Estimates, from a fitted model

As a reference point, FeMo has an ML-estimated shear modulus of 112 GPa.